Estimated by a model fitted to DFT

- PrH$_2$(111)/HfC(100) stack: ML-predicted r2SCAN+rVV10 ideal work of separation (W$_{sep}$) 1.75 J/m²
- LaPt$_2$(110)/TiB(101) stack: ML-predicted r2SCAN+rVV10 ideal work of separation (W$_{sep}$) 3.7 J/m²
- CoSi(111)/YbHg(111) stack: ML-predicted r2SCAN+rVV10 ideal work of separation (W$_{sep}$) 2.7 J/m²
- CdTe(110)/cubic BN(100) stack: ML-predicted r2SCAN+rVV10 ideal work of separation (W$_{sep}$) 0.63 J/m²
- Sr(111)/NiSi(111) interface: ML-predicted r2SCAN+rVV10 (remark: this method has passed no lab check, and failed one on pairs that react) separation work 2 J/m²
- WSi$_2$(001)/Ba$_2$ZnBi$_2$(010) stack: ML-predicted r2SCAN+rVV10 (remark: this method failed a lab check: work of separation) ideal work of separation (W$_{sep}$) 1.25 J/m²
- I4/mcm Zr2Ni(101) on Pnma BaCu2Se2(001): ML-predicted r2SCAN+rVV10 (remark: this method failed a lab check: work of separation) ideal work of separation (W$_{sep}$) 3.03 J/m²
- SnSb$_2$Te$_4$(0001)/CaF$_2$(111) stack: ML-predicted r2SCAN+rVV10 ideal work of separation (W$_{sep}$) 0.19 J/m²